Approximate values from a learned model (not simulated directly):

We ran ML-r2SCAN+rVV10 on C32H28Cl2CuN4O2 in P-1 (at 300 K) and found that its lattice thermal conductivity in 100 nm grains is 1.42 W/(m K).
We ran ML-r²SCAN on HfSm₂O₅ in No. 62 (at 300 K) and found that its lattice thermal conductivity in 100 nm grains is 3.62 W/(m K).
We ran ML-r²SCAN on GaFeAs₂O₆ in No. 148 (at 300 K) and found that its lattice thermal conductivity in 100 nm grains is 3.94 W/(m K).
When Ca3Hg6PdSe8 in P21 (at 300 K) is calculated with ML-r2SCAN+rVV10, the lattice thermal conductivity in 100 nm grains is 0.378 W/(m K).
When VPS₄ in No. 63 (at 300 K) is calculated with ML-r2SCAN+U, the lattice thermal conductivity in 100 nm grains is 6.0 W/(m K).
We ran ML-r²SCAN on SiGeAu₃C₂O₁₂ in No. 63 (at 300 K) and found that its lattice thermal conductivity in 100 nm grains is 2.86 W/(m K).
We ran ML-r2SCAN+rVV10 on CuBi₂AgSe₄ in No. 31 (at 300 K) and found that its lattice thermal conductivity in 100 nm grains is 0.51 W/(m K).
When NiB₄O₇ in No. 31 (at 300 K) is calculated with ML-r²SCAN, the lattice thermal conductivity in 100 nm grains is 11.8 W/(m K).
When Nb10Cd4Mo6O47 in P31m (at 300 K) is calculated with ML-r2SCAN+U, the lattice thermal conductivity in 100 nm grains is 1.36 W/(m K).
When ZnB₂S₄ in No. 82 (at 300 K) is calculated with ML-r2SCAN+rVV10, the lattice thermal conductivity in 100 nm grains is 7.4 W/(m K).
We ran ML-r2SCAN+rVV10 on PtK₂Br₄ in No. 123 (at 300 K) and found that its lattice thermal conductivity in 100 nm grains is 0.60 W/(m K).
We ran ML-r2SCAN+U on V₂MnBaO₈ in No. 12 (at 300 K) and found that its lattice thermal conductivity in 100 nm grains is 2.25 W/(m K).
We ran ML-r2SCAN+U on Ni₂BaF₆ in No. 162 (at 300 K) and found that its lattice thermal conductivity in 100 nm grains is 2.61 W/(m K).
When La3CuS5 in P63cm (at 300 K) is calculated with ML-r²SCAN, the lattice thermal conductivity in 100 nm grains is 1.06 W/(m K).
When SnSr₂As₂ in No. 43 (at 300 K) is calculated with ML-r2SCAN+rVV10, the lattice thermal conductivity in 100 nm grains is 1.03 W/(m K).
We ran ML-r²SCAN on HfPO₄F in No. 15 (at 300 K) and found that its lattice thermal conductivity in 100 nm grains is 3.58 W/(m K).